## Al4 F4 O12 S1 Te3 (space group No. 14), calculated at 300 K
ML-r2SCAN results
specific-heat-weighted anharmonic phonon linewidth in percent of frequency: 1.54

## Yb2Ge2O7 (space group Fd-3m), at 300 K
ML-r2SCAN results
specific-heat-weighted anharmonic phonon linewidth in percent of frequency: 2.08

## NaPu2IrO6 (space group P21/c), at 300 K
ML-r2SCAN results
specific-heat-weighted anharmonic phonon linewidth in percent of frequency: 2.15

## Hg1 Mn1 Te2 (space group No. 115), calculated at 300 K
ML-r2SCAN+rVV10 results
specific-heat-weighted anharmonic phonon linewidth in percent of frequency: 4.67

## Ba4 Se1 Sn2 Te7 (space group No. 119), calculated at 300 K
ML-r2SCAN+rVV10 results
specific-heat-weighted anharmonic phonon linewidth in percent of frequency: 4.24

## Ba3MgF8 (space group I4/mmm), at 300 K
ML-r2SCAN results
specific-heat-weighted anharmonic phonon linewidth in percent of frequency: 6.76

## Cr1 H2 N2 (space group No. 194), calculated at 300 K
ML-r2SCAN results
specific-heat-weighted anharmonic phonon linewidth in percent of frequency: 1.73

## Be2Si2As3P (space group C2), at 300 K
ML-r2SCAN results
specific-heat-weighted anharmonic phonon linewidth in percent of frequency: 0.20